Estimates, from a fitted model

For each compound: ML-estimated bandgap [eV]; ML-estimated thermal conductivity [W/(cm K)]; ML-estimated characteristic Debye temperature [K]; ML-estimated shear modulus G [GPa]
Bi2Te0.6S2.4: 0.41 0.0081 187 20
Ba3SnS5: 2.64 0.0088 222 20
Sm2N4.94O0.06: 1.84 0.0455 379 52
V6Ga4S3O24 (No. 2): 2.31 0.0284 399 31
Mn2Lu6Se11: 1.94 0.0215 207 25
Ca0.11Cd0.89ZrF6: 7.98 0.0236 275 20
Rb2AgAu3Cl8: 1.75 0.00423 121 6.7
Cu1.95Ag0.05GeTe3: 0.40 0.0196 212 21
Al0.93Ga0.07N (No. 216): 5.55 0.409 911 130
NaGaGeS4: 3.26 0.0181 245 13
BaDy0.5Bi1.5Te4 (No. 62): 0.36 0.00492 165 20
BaV2SO8: 1.94 0.0186 363 31
Al4NiP4: 1.18 0.0496 490 48
Nd4SiO8: 5.31 0.0184 397 57
Ge3O2Br2 (Pnma): 2.84 0.0167 190 12
HoNi0.874Ba0.046Sb: 0.34 0.0389 285 52